{"compound": "La10InGa2SbRh5", "space_group": "P4/mbm", "method": "ML-DFT-r2SCAN", "estimated band gap with spin-orbit coupling [eV]": 0.00}
{"compound": "Nb2VO6", "space_group": "P4_2/mnm", "method": "ML-DFT-r2SCAN", "estimated band gap with spin-orbit coupling [eV]": 0.19}